Estimated by a model fitted to DFT

The complex formed by an oxygen self-interstitial and a cadmium atom occupying a hafnium lattice site in baddeleyite-type hafnium oxide was studied in surrogate HSE06, where its pairing energy (energy released on pairing) for Cd_Hf′ + Oᵢ× ⇌ (Cd_Hf–Oᵢ)′ equals 0.88 eV.
Within ML-predicted HSE06, nitrogen diffusing interstitially in corundum alumina [R3̄c, No. 167] (singly positive) is found to have a migration barrier of 2.99 eV.
The complex formed by a substitutional sulfur atom and a substitutional fluorine atom in germanium was studied in estimated HSE06, where its pairing energy (energy released on pairing) for EF at midgap equals 2.34 eV.
Within ML-estimated HSE06, the complex formed by a missing nitrogen atom and an arsenic atom occupying a nitrogen lattice site in aluminum nitride (remark: shallow levels aren't counted) is found to have a (+1/0) thermodynamic transition level below the conduction band edge of 1.69 eV.